Rough figures, taken from calculations and perturbed at random

approximate HSE06 run on m-HfO2, Ca at a Hf site (remark: the host may rearrange around Ca_Hf(0)) finished: charge transition level (0/-2) below the conduction band minimum = 4.92 eV